# Neural-network predictions for real and hypothetical materials

When Mg2Mn3O8 in C2/m is calculated with ML-r²SCAN+U, the bulk modulus is 148 GPa.
We ran ML-r²SCAN on Sr3U2GeAu6S12 in C222_1 and found that its Θ_D from the first moment of the phonon DOS is 316 K.
We ran ML-r²SCAN on ordered Sn0.6Ge0.4 in C2 and found that its reflectivity at 633 nm is 50.7 %.
When Sr3In2O5F2 in P2_1/c is calculated with ML-r²SCAN + spin-orbit coupling, the r²SCAN energy gap with spin-orbit interaction is 2.52 eV.
We ran ML-r²SCAN + spin-orbit coupling on Rb4Na2Ti3S3O6 in C2/m and found that its SOC-induced conduction-band spin splitting is 0.0 meV.
When Sr3Y2Ga3Pd8N in I4/mmm is calculated with ML-r²SCAN, the Im ε_inter at ħω = 0.5 eV is 71.
We ran ML-r²SCAN on NbAl3Ni3Rh13 in P4/mmm and found that its CIE 1976 lightness is 85.5.
We ran ML-r²SCAN on MgGa4O7 in C2/c and found that its zero-point energy is 72.6 meV per atom.
We ran ML-r²SCAN shifted to the HSE06 gap on PbVOsO6 in P-31c and found that its ordinary index n_o at 589 nm (E ⊥ c) is 3.10.
When GdBi3O6 in P2/c is calculated with ML-r²SCAN+rVV10 shifted to the HSE06 gap, the constringence is 16.8.
When Zr3Rh2NiZn3 in P-62m is calculated with ML-r²SCAN, the CIE 1976 lightness is 79.6.
When NbReRhGe in I-4m2 is calculated with ML-r²SCAN, the universal anisotropy is 1.94.